Approximate values from a learned model for materials that may not exist (not simulated directly):

Calculations on largely disordered BaLa on amorphous HfSiO4 with ML-r2SCAN (remark: a learned potential made the glass) yield a rigid work of separation of 2.98 J m-2.

With ML-r2SCAN, we obtain for glassy Al₀.₅₉Ba₀.₂₃Si₀.₁₂B₀.₀₆O₁.₄₄₅ (remark: a learned potential made the glass) a static dielectric constant ε0 of 8.9.